Machine-learning estimates, not calculations

With surrogate HSE06, we obtain for Ge on the Cd site paired with a Cd vacancy with charge -2 in CdTe (zinc-blende) a migration barrier of 1.62 eV. Calculations on interstitial Y diffusion in BAs in F-43m (zinc-blende, charge +3) with ML-estimated r2SCAN yield a rate-limiting migration barrier of 2.51 eV. With ML-r2SCAN, we obtain for Pd_i(+2) in β-Ga2O3 a diffusion barrier of 0.92 eV. With ML-estimated HSE06, we obtain for interstitial F atoms carrying total charge +1 in Al2O3 (θ-phase) an energy barrier for diffusion (excluding formation) of 1.9 eV. With ML-HSE06, we obtain for interstitial Co diffusion in TiO2 in P42/mnm (rutile, charge +2) a long-range migration barrier of 0.9 eV. Calculations on interstitially diffusing Mg in the 0 charge state in HfO2 in Pca21 (polar orthorhombic) with estimated r2SCAN yield a hopping barrier for long-range diffusion of 1.83 eV. With ML-predicted r2SCAN, we obtain for C migration by the interstitial mechanism in Si in Fd-3m (diamond-cubic, charge -2) a hopping barrier for long-range diffusion of 0.66 eV. Calculations on Ta on interstitial sites in the +2 charge state in In2O3 in Ia-3 (bixbyite) with ML-estimated HSE06 yield a migration barrier of 1.86 eV. Calculations on the interstitial N atom carrying total charge +3 in GeO2 (rutile) with estimated r2SCAN yield a hopping barrier for long-range diffusion of 1.1 eV. Calculations on Re_Si + V_Si complex carrying total charge 0 in SiC in F-43m (3C) with ML-estimated r2SCAN yield a migration barrier of 4.6 eV. Calculations on H interstitial with charge -1 in ZnO in P63mc (wurtzite) with ML-HSE06 yield a migration energy of 1.04 eV. Calculations on interstitial Pd in charge state 0 in hexagonal La2O3 with ML-estimated HSE06 yield a rate-limiting migration barrier of 0.69 eV. With ML-HSE06, we obtain for interstitial tungsten diffusion in SnO2 in P42/mnm (rutile, charge +1) a rate-limiting migration barrier of 1.3 eV. With ML-estimated r2SCAN, we obtain for K_N bound to a nearest-neighbour N vacancy in rock-salt TiN a hopping barrier for long-range diffusion of 3.39 eV. Calculations on Cu(i)(+2) in Y2O3 in Ia-3 (bixbyite) with estimated HSE06 yield a migration barrier of 0.93 eV. Calculations on interstitial C atoms with charge -2 in Si3N4 (β-phase) with ML-estimated r2SCAN yield a migration barrier of 1.06 eV. With estimated r2SCAN, we obtain for mobile interstitial Mn [0] in LiTaO3 in R3c (rhombohedral) a diffusion barrier of 0.92 eV. With ML-predicted r2SCAN, we obtain for Ta interstitial in the +1 charge state in Y3Al5O12 (garnet) a rate-limiting migration barrier of 1.23 eV. Calculations on the +4 state of diffusing Ti interstitials in YOF in R-3m (rhombohedral) with surrogate HSE06 yield a diffusion barrier of 2.16 eV. With estimated HSE06, we obtain for Cu_i with charge +2 in SiO2 (α-quartz) an activation energy for migration of 0.1 eV. With ML-estimated r2SCAN, we obtain for W migration by the interstitial mechanism in LaAlO3 in R-3c (rhombohedral, charge +6) a diffusion barrier of 3.63 eV. With surrogate r2SCAN, we obtain for Mn atom at an interstitial site with charge +1 in ZnSe in F-43m (zinc-blende) a migration barrier of 0.42 eV. With ML-estimated r2SCAN, we obtain for Al_Si bound to a nearest-neighbour Si vacancy in fluorite-type NiSi2 a long-range migration barrier of 1.77 eV. Calculations on Pt_Nb–V_Nb pair in Nb (bcc) with surrogate r2SCAN yield a migration enthalpy of 1.38 eV. Calculations on the +2 state of C_As with a neighbouring V_As in AlAs in F-43m (zinc-blende) with surrogate r2SCAN yield a migration barrier of 2.34 eV. Calculations on migration of the vanadium interstitial in germanium (charge state +3) with surrogate r2SCAN yield a migration barrier of 0.94 eV.